Surrogate-model predictions

monoclinic ZrO2, (P_O + Lu_Zr) complex; estimated HSE; E_bind (positive if bound) for Lu_Zr′ + P_O^••••• -> (Lu_Zr-P_O)^••••: 1.32 eV
diamond cubic Si [Fd-3m], Ag on Si's site next to interstitial Na; ML-predicted HSE; E_bind (positive if bound) for Fermi level in the middle of the gap: 0.57 eV
alpha-Al2O3 [R-3c], Li on Al's site next to P on O's site; ML-HSE; E_bind (positive if bound) for Li_Al′′ + P_O^•• -> (Li_Al-P_O)^×: 2.68 eV
alpha-quartz SiO2 [P3221, #154], (Cr_i + P_Si) complex; ML-estimated HSE; E_bind (positive if bound) for P_Si^× + Cr_i^× -> (P_Si-Cr_i)^×: 1.94 eV
monoclinic HfO2, (Ni_i + H_i) complex; surrogate HSE; E_bind (positive if bound) for H_i′ + Ni_i′′ -> (H_i-Ni_i)′′′: 0.05 eV
4H-SiC [P63mc], Au on C's site next to S on C's site; ML-HSE; E_bind (positive if bound) for Au_C^× + S_C^•• -> (Au_C-S_C)^••: 0.4 eV
alpha-GaN, (Fe_i + C_i) complex; surrogate HSE; E_bind (positive if bound) for Fermi level in the middle of the gap: 0.86 eV